Estimates, from a fitted model

Columns: ML-estimated volume per atom [Å³]; ML-estimated thermal conductivity [W/mK]
holmium manganese silicide HoMnSi₂ = 16.53 4.56
cesium hafnium tin fluoride CsHfSnF₇ = 17.27 0.70
Ca2O6PTm = 12.13 2.58
KAlF₄·2H₂O = 10.30 1.70
copper tin antimonide Cu₃Sn₅Sb₆ = 25.4 19.1
BaPd3Ge = 20.1 14.9
lanthanum gallium nitride LaGaN₂ = 14.50 5.8
cesium lanthanum fluoride CsLaF₄ = 18.89 1.97